Machine-learning estimates, not calculations

Formula & Functional & Remark & Result \\
\hline
hexagonal Ti (0001)/L12 Ni$_3$Si (100) stack & surrogate r2SCAN+rVV10 & - & work of separation per unit area 5.82 J/m2 \\
hexagonal Tb (10$\bar{1}$0)/tetragonal KAlF$_4$ (001) stack & surrogate r2SCAN+rVV10 & this method failed a lab check: work of separation & work of separation per unit area 0.37 J/m2 \\
cubic Ir (110)/cubic PbTe (110) stack & surrogate r2SCAN+rVV10 & this method failed a lab check: work of separation & work of separation per unit area 2.27 J/m2 \\
A15 Cr$_3$Si (111)/trigonal SiTe$_2$ (0001) stack & surrogate r2SCAN+rVV10 & - & work of separation per unit area 3.31 J/m2 \\
polar orthorhombic ZrO$_2$ (210)/orthorhombic FeP$_2$ (001) stack & surrogate r2SCAN+rVV10 & - & work of separation per unit area 1.61 J/m2 \\
Cu$_3$Au (111) on Mo$_2$N (001) & surrogate r2SCAN+rVV10 & this method has passed no lab check, and failed one on pairs that react & interface separation energy 2.94 J/m2 \\
Pm-3m ScAl3(100) on P63/mmc Ti3AlC2(0001) & surrogate r2SCAN+rVV10 & - & work of separation per unit area 3.83 J/m2 \\
cubic NiAl (111)/rhombohedral PtTe (0001) stack & surrogate r2SCAN+rVV10 & - & work of separation per unit area 1.92 J/m2 \\
Fm-3m AcH2(110) on Amm2 BaTiO3(100) & surrogate r2SCAN+rVV10 & this method failed a lab check: work of separation & work of separation per unit area 2.25 J/m2 \\
cubic YSe (100)/hexagonal Hf$_5$Ge$_3$ (10$\bar{1}$0) stack & surrogate r2SCAN+rVV10 & - & work of separation per unit area 1.99 J/m2 \\
BaNiO3(11-20) with a PbS(100) overlayer & surrogate r2SCAN+rVV10 & - & work of separation per unit area 0.77 J/m2 \\
Fe (110) on NbN (110) & surrogate r2SCAN+rVV10 & this method has passed no lab check, and failed one on pairs that react & interface separation energy 4 J/m2 \\
cubic LuMg (111)/cubic PtSn$_2$ (111) stack & surrogate r2SCAN+rVV10 & - & work of separation per unit area 2.67 J/m2 \\
Al (111) on ZrSi (111) & surrogate r2SCAN+rVV10 & this method has passed no lab check, and failed one on pairs that react & interface separation energy 2.21 J/m2 \\
cubic ZrOS (110)/B3 BeTe (110) stack & surrogate r2SCAN+rVV10 & - & work of separation per unit area 1.13 J/m2 \\
Fm-3m Tl2PtCl6(110) on Cmcm InI(111) & surrogate r2SCAN+rVV10 & - & work of separation per unit area 0.26 J/m2 \\